Estimated by a model fitted to DFT

compound; method; remark; work of separation W_sep [J m-2]
BaAg₂(011) deposited on TiSi₂(021) (Cmcm); surrogate r²SCAN+rVV10; -; 1.49
LuMg(110) deposited on GaGeTe(0001); surrogate r²SCAN+rVV10; this method failed a lab check: work of separation; 0.99
Pb(110) deposited on PtSi(011); surrogate r²SCAN+rVV10; -; 1.37
P4132 Nb3Al2C(100) on P63/mmc Ru(0001); surrogate r²SCAN+rVV10; -; 4.64
Ta(111) deposited on cubic CdS(111)B; surrogate r²SCAN+rVV10; this method failed a lab check: work of separation; 2.93
Zn₃Mo₂O₉(001) deposited on MgTe(112̄0); surrogate r²SCAN+rVV10; -; 1.21
Mg(0001) deposited on Ir₂Si(010); surrogate r²SCAN+rVV10; -; 3.21
Fm-3m Ni(111) on Cmcm CsCuO(110); surrogate r²SCAN+rVV10; this method failed a lab check: work of separation; 0.54
SiC(100) (F4̄3m) deposited on cubic CuI(100); surrogate r²SCAN+rVV10; -; 2.14
TiO(201̄) deposited on tetragonal GeO₂(100); surrogate r²SCAN+rVV10; this method failed a lab check: work of separation; 2.35
interface between Ce(111) and quartz-type SiO₂(0001); surrogate r²SCAN+rVV10; this method failed a lab check: a work of adhesion's change between two substrates; 0.42
Zr(101̄0) deposited on GdAlO₃(100); surrogate r²SCAN+rVV10; this method failed a lab check: work of separation; 2.44